Estimates, from a fitted model

compound | ML-estimated band gap [eV]
Ba0.75Sr0.25O (Fm-3m, #225) | 4.22
YZnO3 | 3.93
Be2STe | 3.17
K2MoBr6 | 1.56
Rb4CaSb2Cl12 | 3.04
NiGaO3 | 1.18
AsOsSe | 0.99
Na0.89Li0.11YSiS4 | 3.56